{"compound": "Al0.3125In0.6875P/In0.4375Al0.4375Ga0.125As0.875P0.125 heterojunction on a (001) InP substrate", "method": "ML-HSE06 + spin-orbit coupling", "remark": "this method failed a lab check", "VBO (In0.6875Al0.3125P − In0.4375Al0.4375Ga0.125As0.875P0.125) [eV]": -0.25}
{"compound": "Zn0.6875Mg0.3125S0.1875Se0.8125/GaSb heterojunction on a (001) GaSb substrate", "method": "ML-HSE06 + spin-orbit coupling", "remark": "this method failed a lab check", "VBO (Zn0.6875Mg0.3125S0.1875Se0.8125 − GaSb) [eV]": -1.58}
{"compound": "Al0.125Ga0.875As0.8125P0.1875/GaAs heterojunction on a (001) Al0.625Ga0.375P substrate", "method": "ML-HSE06 + spin-orbit coupling", "remark": "this method failed a lab check", "VBO (Al0.125Ga0.875As0.8125P0.1875 − GaAs) [eV]": -0.19}
{"compound": "Hg0.5625Zn0.4375S/In0.375Al0.625As on Ge(110)", "method": "ML-HSE06 + spin-orbit coupling", "remark": "this method failed a lab check", "VBO (Hg0.5625Zn0.4375S − In0.375Al0.625As) [eV]": -0.82}
{"compound": "Al0.5In0.5P/In0.5Al0.125Ga0.375As0.625P0.375 heterojunction on a (001) GaAs substrate", "method": "ML-HSE06 + spin-orbit coupling", "remark": "this method failed a lab check", "VBO (In0.5Al0.5P − In0.5Al0.125Ga0.375As0.625P0.375) [eV]": -0.66}
{"compound": "GaAs/Hg0.0625Zn0.9375S0.8125Te0.1875 heterojunction on a (001) GaAs substrate", "method": "ML-HSE06 + spin-orbit coupling", "remark": "this method failed a lab check", "VBO (GaAs − Hg0.0625Zn0.9375S0.8125Te0.1875) [eV]": 0.76}
{"compound": "Ge0.59375Si0.40625/Ge heterojunction on a (110) Si0.9375Ge0.0625 substrate", "method": "ML-HSE06 + spin-orbit coupling", "remark": "this method failed a lab check", "VBO (Si0.40625Ge0.59375 − Ge) [eV]": -0.44}
{"compound": "AlSb/AlAs0.0625Sb0.9375 on InAs(001)", "method": "ML-HSE06 + spin-orbit coupling", "remark": "this method failed a lab check", "VBO (AlSb − AlAs0.0625Sb0.9375) [eV]": 0.05}
{"compound": "Sn0.09375Si0.90625/Ge0.21875Si0.78125 heterojunction on a (001) Si0.75Ge0.25 substrate", "method": "ML-HSE06 + spin-orbit coupling", "remark": "this method failed a lab check", "VBO (Si0.90625Sn0.09375 − Si0.78125Ge0.21875) [eV]": 0.14}
{"compound": "AlP0.125As0.875/ZnTe0.75S0.25 heterojunction on a (110) InP substrate", "method": "ML-HSE06 + spin-orbit coupling", "remark": "this method failed a lab check", "VBO (AlAs0.875P0.125 − ZnS0.25Te0.75) [eV]": -0.15}
{"compound": "GaSb0.75As0.25/Cd0.625Hg0.375S heterojunction on a (001) InAs substrate", "method": "ML-HSE06 + spin-orbit coupling", "remark": "this method failed a lab check", "VBO (GaAs0.25Sb0.75 − Hg0.375Cd0.625S) [eV]": 1.33}
{"compound": "InAs/Al0.8125In0.1875Sb heterojunction on a (110) In0.5Ga0.5As substrate", "method": "ML-HSE06 + spin-orbit coupling", "remark": "this method failed a lab check", "VBO (InAs − In0.1875Al0.8125Sb) [eV]": -0.48}
{"compound": "In0.25Ga0.75As0.3125P0.6875/GaAs on GaAs(110)", "method": "ML-HSE06 + spin-orbit coupling", "remark": "this method failed a lab check", "VBO (In0.25Ga0.75As0.3125P0.6875 − GaAs) [eV]": -0.27}
{"compound": "In0.5Al0.25Ga0.25As/In0.1875Al0.625Ga0.1875As0.375Sb0.625 heterojunction on a (001) In0.9375Ga0.0625P substrate", "method": "ML-HSE06 + spin-orbit coupling", "remark": "this method failed a lab check", "VBO (In0.5Al0.25Ga0.25As − In0.1875Al0.625Ga0.1875As0.375Sb0.625) [eV]": -0.52}
{"compound": "In0.75Al0.25As/InP on GaSb(001)", "method": "ML-HSE06 + spin-orbit coupling", "remark": "this method failed a lab check", "VBO (In0.75Al0.25As − InP) [eV]": 0.18}
{"compound": "ZnO/Al0.6875Ga0.3125N on Al0.1875Ga0.8125N(0001)", "method": "ML-HSE06 + spin-orbit coupling", "remark": "this method failed a lab check", "VBO (ZnO − Al0.6875Ga0.3125N) [eV]": 0.56}
{"compound": "GaP/In0.3125Al0.6875P on ZnTe(001)", "method": "ML-HSE06 + spin-orbit coupling", "remark": "this method failed a lab check", "VBO (GaP − In0.3125Al0.6875P) [eV]": 0.48}
{"compound": "Zn0.25Mg0.75S0.9375Se0.0625/ZnTe0.5S0.5 heterojunction on a (001) GaAs substrate", "method": "ML-HSE06 + spin-orbit coupling", "remark": "this method failed a lab check", "VBO (Zn0.25Mg0.75S0.9375Se0.0625 − ZnS0.5Te0.5) [eV]": -1.79}
{"compound": "Ge/In0.0625Al0.9375As0.625P0.375 heterojunction on a (001) GaAs0.8125Sb0.1875 substrate", "method": "ML-HSE06 + spin-orbit coupling", "remark": "this method failed a lab check", "VBO (Ge − In0.0625Al0.9375As0.625P0.375) [eV]": 1.24}
{"compound": "Ga0.875Al0.125P/AlAs heterojunction on a (001) InAs substrate", "method": "ML-HSE06 + spin-orbit coupling", "remark": "this method failed a lab check", "VBO (Al0.125Ga0.875P − AlAs) [eV]": 0.31}
{"compound": "ZnSe/Ga0.25In0.75As heterojunction on a (001) ZnSe substrate", "method": "ML-HSE06 + spin-orbit coupling", "remark": "this method failed a lab check", "VBO (ZnSe − In0.75Ga0.25As) [eV]": -1.15}
{"compound": "GaAs/Al0.4375In0.5625P heterojunction on a (001) InP substrate", "method": "ML-HSE06 + spin-orbit coupling", "remark": "this method failed a lab check", "VBO (GaAs − In0.5625Al0.4375P) [eV]": 0.70}
{"compound": "GaP0.0625As0.9375/GaSb0.25As0.75 heterojunction on a (001) GaAs substrate", "method": "ML-HSE06 + spin-orbit coupling", "remark": "this method failed a lab check", "VBO (GaAs0.9375P0.0625 − GaAs0.75Sb0.25) [eV]": -0.41}
{"compound": "Al0.3125Ga0.6875As/In0.6875Al0.3125As0.4375P0.5625 on In0.125Al0.875Sb(001)", "method": "ML-HSE06 + spin-orbit coupling", "remark": "this method failed a lab check", "VBO (Al0.3125Ga0.6875As − In0.6875Al0.3125As0.4375P0.5625) [eV]": 0.33}
{"compound": "Ga0.4375In0.5625As/In0.6875Ga0.3125As0.5P0.5 heterojunction on a (001) InAs substrate", "method": "ML-HSE06 + spin-orbit coupling", "remark": "this method failed a lab check", "VBO (In0.5625Ga0.4375As − In0.6875Ga0.3125As0.5P0.5) [eV]": 0.13}
{"compound": "ZnO/Mg0.125Cd0.1875Zn0.6875O on GaN(0001)", "method": "ML-HSE06 + spin-orbit coupling", "remark": "this method failed a lab check", "VBO (ZnO − Mg0.125Cd0.1875Zn0.6875O) [eV]": 0.05}
{"compound": "CdS/Al0.5625In0.4375As heterojunction on a (001) InP substrate", "method": "ML-HSE06 + spin-orbit coupling", "remark": "this method failed a lab check", "VBO (CdS − In0.4375Al0.5625As) [eV]": -1.14}
{"compound": "In0.5Al0.1875Ga0.3125As/In0.1875Al0.375Ga0.4375As heterojunction on a (110) GaAs substrate", "method": "ML-HSE06 + spin-orbit coupling", "remark": "this method failed a lab check", "VBO (In0.5Al0.1875Ga0.3125As − In0.1875Al0.375Ga0.4375As) [eV]": 0.21}
{"compound": "Ga0.5In0.5As/In0.125Al0.875As0.8125Sb0.1875 heterojunction on a (001) InP substrate", "method": "ML-HSE06 + spin-orbit coupling", "remark": "this method failed a lab check", "VBO (In0.5Ga0.5As − In0.125Al0.875As0.8125Sb0.1875) [eV]": 0.20}
{"compound": "Al0.5Ga0.5Sb/In0.9375Ga0.0625As on InAs(001)", "method": "ML-HSE06 + spin-orbit coupling", "remark": "this method failed a lab check", "VBO (Al0.5Ga0.5Sb − In0.9375Ga0.0625As) [eV]": 0.40}
{"compound": "In0.5625Al0.375Ga0.0625As/Al0.25In0.75As heterojunction on a (001) In0.25Al0.75As substrate", "method": "ML-HSE06 + spin-orbit coupling", "remark": "this method failed a lab check", "VBO (In0.5625Al0.375Ga0.0625As − In0.75Al0.25As) [eV]": -0.13}
{"compound": "In0.4375Al0.3125Ga0.25P/In0.25Al0.75As0.875P0.125 heterojunction on a (001) GaAs substrate", "method": "ML-HSE06 + spin-orbit coupling", "remark": "this method failed a lab check", "VBO (In0.4375Al0.3125Ga0.25P − In0.25Al0.75As0.875P0.125) [eV]": -0.29}